Calculated results with some random noise added

Task: estimate the approximate HSE06 result for the nearest-neighbour configuration of substitutional Si on the Hf site and a single W atom replacing Hf in monoclinic HfO2.
Answer: -1/-2 charge-state transition energy above the VBM 5.01 eV